* Ni(111)–Nb2O5(111) interface: ML-r2SCAN+rVV10 with HSE06 band edges φ_Bn 0.6 eV
* Ta(110)–layered boron nitride-structured BN(0001) interface: ML-r2SCAN+rVV10 with HSE06 band edges φ_Bn 3.3 eV
* Ni(001)–LaInO3(001) interface: ML-r2SCAN+rVV10 with HSE06 band edges φ_Bn 1.5 eV
* Pt(001)–YOF(0001) interface: ML-r2SCAN+rVV10 with HSE06 band edges φ_Bn 4.3 eV
* TiAl(101)–YF3(010) interface: ML-r2SCAN+rVV10 with HSE06 band edges φ_Bn 3.1 eV
* Co(0001) on MgWO4(010) (wolframite structure): ML-r2SCAN+rVV10 with HSE06 band edges φ_Bn 0.7 eV
* Fe(110)–MgTiO3(10−14) interface: ML-r2SCAN+rVV10 with HSE06 band edges φ_Bn 1.0 eV
* Ir(001)–CaF2(111) interface: ML-r2SCAN+rVV10 with HSE06 band edges φ_Bn 4.6 eV
* Pd(111)–rutile-structured TiO2(110) interface: ML-r2SCAN+rVV10 with HSE06 band edges φ_Bn 0.7 eV
* Ce(001)–diamond-structured C(110) interface: ML-r2SCAN+rVV10 with HSE06 band edges φ_Bn 4.1 eV
* CuPd(110)–InTaO4(−111) interface: ML-r2SCAN+rVV10 with HSE06 band edges φ_Bn 2.3 eV
* Pt3Sn(111)–MgAl2O4(001) interface: ML-r2SCAN+rVV10 with HSE06 band edges φ_Bn 3.9 eV
* Os(0001)–Si2N2O(010) interface: ML-r2SCAN+rVV10 with HSE06 band edges φ_Bn 4.3 eV
* Sn(100)–rutile-structured GeO2(110) interface: ML-r2SCAN+rVV10 with HSE06 band edges φ_Bn 0.5 eV
* Cd(0001)–Sb2O3(100) interface: ML-r2SCAN+rVV10 with HSE06 band edges φ_Bn 1.0 eV
* Pd(001) on NaF(001) (rock salt structure): ML-r2SCAN+rVV10 with HSE06 band edges φ_Bn 4.5 eV
* CuZn(110) on MgSiN2(010) (β-NaFeO2 structure): ML-r2SCAN+rVV10 with HSE06 band edges φ_Bn 3.0 eV
* Pb(111)–Li2O(110) interface: ML-r2SCAN+rVV10 with HSE06 band edges φ_Bn 3.7 eV
* Rh(111) on Ta3N5(011) (pseudobrookite structure): ML-r2SCAN+rVV10 with HSE06 band edges φ_Bn 0.5 eV
* In(101)–YTaO4(010) interface: ML-r2SCAN+rVV10 with HSE06 band edges φ_Bn 1.0 eV
* Ca(001) on Ta2O5(110) (B-type pentoxide structure): ML-r2SCAN+rVV10 with HSE06 band edges φ_Bn 0.5 eV
* Zr(0001)–CaWO4(001) interface: ML-r2SCAN+rVV10 with HSE06 band edges φ_Bn 1.0 eV
* Ni(001)–Bi2O3(−101) interface: ML-r2SCAN+rVV10 with HSE06 band edges φ_Bn 1.5 eV
* Ta(110)–rutile-structured GeO2(101) interface: ML-r2SCAN+rVV10 with HSE06 band edges φ_Bn 0.4 eV
* Ta(110)–LaGaO3(100) interface: ML-r2SCAN+rVV10 with HSE06 band edges φ_Bn 1.4 eV
* Pd(001)–brookite-structured TiO2(110) interface: ML-r2SCAN+rVV10 with HSE06 band edges φ_Bn 0.7 eV
* Al(111)–polar orthorhombic hafnia-structured ZrO2(210) interface: ML-r2SCAN+rVV10 with HSE06 band edges φ_Bn 1.3 eV
* Au(111)–KMgF3(110) interface: ML-r2SCAN+rVV10 with HSE06 band edges φ_Bn 4.3 eV
* Pt(001)–BaO(110) interface: ML-r2SCAN+rVV10 with HSE06 band edges φ_Bn 1.3 eV
* Ni(111)–NaCl(001) interface: ML-r2SCAN+rVV10 with HSE06 band edges φ_Bn 2.7 eV
* Re(0001)–CaO(110) interface: ML-r2SCAN+rVV10 with HSE06 band edges φ_Bn 1.9 eV
* Tl(0001)–Bi2O3(010) interface: ML-r2SCAN+rVV10 with HSE06 band edges φ_Bn 1.0 eV